Estimated by a model fitted to DFT

crystal & method & remark & work of separation [J/m²] \\
\hline
W$_2$B (211) [I4/mcm] on a Cr$_2$AlC (10$\bar{1}$0) [P6$_3$/mmc] substrate & surrogate r2SCAN+rVV10 & - & 3.15 \\
HoS (100) [Fm$\bar{3}$m] on a Ni$_3$Sn$_4$ (001) [C2/m] substrate & surrogate r2SCAN+rVV10 & - & 1.49 \\
HfMo$_2$ (110) [Fd$\bar{3}$m] on a Hf$_5$Si$_3$ (10$\bar{1}$0) [P6$_3$/mcm] substrate & surrogate r2SCAN+rVV10 & - & 5.61 \\
Fm-3m NaBr(100) on P-3m1 CaZn2As2(0001) & surrogate r2SCAN+rVV10 & - & 0.31 \\
HoHg (110) [Pm$\bar{3}$m] on a LaAlO$_3$ (10$\bar{1}$4) [R$\bar{3}$c] substrate & surrogate r2SCAN+rVV10 & this method failed a lab check: work of separation & 2.09 \\
CaAg (001) [Cmcm] on a NiAs (10$\bar{1}$0) [P6$_3$/mmc] substrate & surrogate r2SCAN+rVV10 & - & 1.97 \\
SrO$_2$ (001) [I4/mmm] on a ZnO (10$\bar{1}$0) [P6$_3$mc] substrate & surrogate r2SCAN+rVV10 & - & 0.74 \\
ThN (100) [Fm$\bar{3}$m] on an Y$_3$TaO$_7$ (010) [C222$_1$] substrate & surrogate r2SCAN+rVV10 & this method failed a lab check: work of separation & 1.36 \\
Ta (110)/NiSi (111) interface & surrogate r2SCAN+rVV10 & this method has passed no lab check, and failed one on pairs that react & 4.45 \\
Co$_2$B (110) [I4/mcm] on a ThNi$_2$ (0001) [P6/mmm] substrate & surrogate r2SCAN+rVV10 & - & 5.57 \\
MgSiN$_2$ (010) [Pna2$_1$] on an AlN (10$\bar{1}$0) [P6$_3$mc] substrate & surrogate r2SCAN+rVV10 & - & 1.96 \\
TaO$_2$ (101) [P4$_2$/mnm] on a BaTiO$_3$ (110) [P4mm] substrate & surrogate r2SCAN+rVV10 & this method failed a lab check: work of separation & 1.65 \\